Estimated by a model fitted to DFT

## m-hafnium oxide, lithium-potassium pair (Liᵢ–K_Hf)
surrogate HSE results
binding energy E_b for K_Hf⁻¹ + Liᵢ⁺¹ ⇌ (K_Hf-Liᵢ)⁰ (positive = bound): 0.65 eV

## baddeleyite (zirconia), potassium-barium pair (K_Zr–Ba_Zr)
ML-HSE results
binding energy E_b for Ba_Zr⁰ + K_Zr⁻¹ ⇌ (Ba_Zr-K_Zr)⁻¹ (positive = bound): 1.86 eV

## C (Fd-3m), Ge on C's site next to interstitial K
estimated HSE results
binding energy E_b for Ge_C⁰ + Kᵢ⁺¹ ⇌ (Ge_C-Kᵢ)⁺¹ (positive = bound): -0.18 eV

## silicon, oxygen-cobalt pair (Oᵢ–Coᵢ)
surrogate HSE results
binding energy E_b for Fermi level at the conduction band minimum (positive = bound): 0.39 eV

## monoclinic IGZO (P2/m, monoclinic), fluorine-hafnium pair (Fᵢ–Hf_Zn), an ordered alloy
surrogate HSE results
binding energy E_b for Fermi level at the conduction band minimum (positive = bound): 1.04 eV

## zinc blende silicon carbide, aluminum-aluminum pair (Al_Si–Al_Si)
ML-predicted HSE results
binding energy E_b for Al_Si⁻¹ + Al_Si⁻¹ ⇌ (Al_Si-Al_Si)⁻² (positive = bound): -0.52 eV

## fluorite calcium fluoride, chromium-scandium pair (Crᵢ–Sc_Ca)
ML-estimated HSE results
binding energy E_b for neutral defects (positive = bound): 0.88 eV

## gallium nitride, zirconium-calcium pair (Zr_Ga–Ca_Ga)
estimated HSE results
binding energy E_b for Ca_Ga⁰ + Zr_Ga⁺¹ ⇌ (Ca_Ga-Zr_Ga)⁺¹ (positive = bound): 0.22 eV

## hexagonal lanthanum oxide, hydrogen-silicon pair (Hᵢ–Si_O)
estimated HSE results
binding energy E_b for Si_O⁺⁴ + Hᵢ⁺¹ ⇌ (Si_O-Hᵢ)⁺⁵ (positive = bound): 0.25 eV

## alpha-alumina (R3̄c, rhombohedral), manganese-magnesium pair (Mnᵢ–Mg_Al)
surrogate HSE results
binding energy E_b for Mg_Al⁻¹ + Mnᵢ⁻¹ ⇌ (Mg_Al-Mnᵢ)⁻² (positive = bound): -0.18 eV

## bixbyite indium oxide, lanthanum-gallium pair (La_In–Ga_O)
ML-estimated HSE results
binding energy E_b for neutral defects (positive = bound): 0.25 eV

## hexagonal boron nitride, rhenium-nitrogen pair (Re_B–N_B)
ML-estimated HSE results
binding energy E_b for N_B⁰ + Re_B⁺¹ ⇌ (N_B-Re_B)⁺¹ (positive = bound): 1.28 eV

## zinc-blende ZnS (F-43m), Ag on Zn's site next to Te on S's site
ML-estimated HSE results
binding energy E_b for Fermi level at the conduction band minimum (positive = bound): 0.16 eV

## zinc oxide, copper-tin pair (Cuᵢ–Sn_Zn)
ML-predicted HSE results
binding energy E_b for Sn_Zn⁺¹ + Cuᵢ⁺¹ + e⁻ ⇌ (Sn_Zn-Cuᵢ)⁺¹ (positive = bound): 0.2 eV

## tetragonal strontium titanate (I4/mcm, tetragonal), chromium-rhenium pair (Crᵢ–Re_Sr)
ML-predicted HSE results
binding energy E_b for Re_Sr⁺¹ + Crᵢ⁺¹ ⇌ (Re_Sr-Crᵢ)⁺² (positive = bound): 0.81 eV

## rhombohedral lanthanum aluminate (R3̄c, rhombohedral), zinc-lanthanum pair (Zn_La–La_Al)
ML-estimated HSE results
binding energy E_b for La_Al⁺¹ + Zn_La⁰ ⇌ (La_Al-Zn_La)⁺¹ (positive = bound): 1.34 eV

## monoclinic HZO (Pc, monoclinic), cobalt-phosphorus pair (Coᵢ–P_Zr), an ordered alloy
ML-HSE results
binding energy E_b for P_Zr⁻¹ + Coᵢ⁺¹ ⇌ (P_Zr-Coᵢ)⁰ (positive = bound): 1.34 eV

## monoclinic gallium oxide, scandium-calcium pair (Sc_Ga–Ca_Ga)
ML-estimated HSE results
binding energy E_b for Fermi level at the host's own trapped hole's level (positive = bound): 0.15 eV

## aluminum nitride, beryllium-arsenic pair (Be_Al–As_Al)
estimated HSE results
binding energy E_b for Fermi level at the conduction band minimum (positive = bound): -0.65 eV

## CuAu-I ordered InGaAs₂, tellurium-iron pair (Te_As–Fe_In), an ordered alloy
estimated HSE results
binding energy E_b for Fe_In⁻¹ + Te_As⁺¹ ⇌ (Fe_In-Te_As)⁰ (positive = bound): 0.54 eV

## tetragonal germanium dioxide, lithium-vacancy pair (Liᵢ–Va_O)
ML-estimated HSE results
binding energy E_b for Va_O⁺² + Liᵢ⁺¹ ⇌ (Va_O-Liᵢ)⁺³ (positive = bound): -0.53 eV

## indium phosphide, vacancy-gallium pair (Va_P–Ga_P)
ML-HSE results
binding energy E_b for Ga_P⁻² + Va_P⁺¹ ⇌ (Ga_P-Va_P)⁻¹ (positive = bound): 0.93 eV

## alpha-quartz silica, oxygen-aluminum pair (Oᵢ–Al_Si)
ML-HSE results
binding energy E_b for Al_Si⁰ + Oᵢ⁰ ⇌ (Al_Si-Oᵢ)⁰ (positive = bound): 1.67 eV

## Si2N2O (Cmc21), C on N's site next to La on Si's site
ML-estimated HSE results
binding energy E_b for C_N⁰ + La_Si⁺¹ ⇌ (C_N-La_Si)⁺¹ (positive = bound): 0.93 eV